Calculated results with some random noise added

Formula  Symmetry  System  Theory  Remark  (0/2−) CTL above the VBM [eV]
HfO2  Pca21  vacancy of Hf next to a vacancy of O  approximate HSE06  the host may rearrange around v_Hf–v_O(0)  0.8